Estimates for ideal, clean interfaces

Crystal & Method & Remark & Result \\
\hline
germanium (110) (Fd$\bar{3}$m)/sodium pentasulfide (110) (Pnma) interface & surrogate r2SCAN+rVV10 & - & work of separation per unit area 0.72 J/m² \\
N-terminated ε-TaN-type tantalum nitride (11$\bar{2}$1) with a niobium (110) overlayer & surrogate r2SCAN+rVV10 & this method has passed no lab check, and failed one on pairs that react & interface separation energy 3.98 J/m² \\
titanium disilicide (010) (Cmcm)/platinum(II) sulfide (110) (P4$_{2}$/mmc) interface & surrogate r2SCAN+rVV10 & this method failed a lab check: work of separation & work of separation per unit area 2.9 J/m² \\
Pm-3m NdHg(110) on I4/mmm Bi2O2Se(103) & surrogate r2SCAN+rVV10 & this method failed a lab check: work of separation & work of separation per unit area 2.16 J/m² \\